Rough figures, taken from calculations and perturbed at random

approximate HSE06 hybrid DFT predicts that diffusion of the N_O-v_O complex in monoclinic HfO2 (P21/c, monoclinic) (charge state -1) has a migration barrier along [0 1 0] of 3.55 eV.
approximate HSE06 hybrid DFT gives diffusion of the N_S-v_S complex in zinc blende ZnS (F-43m, cubic) (charge state +1) a ΔE_m for 3D migration of 2.75 eV.